# Values estimated by a neural network for materials that may not exist (not simulated directly)

compound  space group  theory  remark  result
monoclinic LiAgBiAsSe4  Pm  ML-r2SCAN+D4  -  predicted band gap Eg 0.61 eV
BiScO3/K0.5Na0.5NbO3 on Ba0.5Sr0.5HfO3(001)  -  an ML model of a dielectric-dependent hybrid + SOC  this method failed a lab check  CBO (second layer − the first layer) -0.96 eV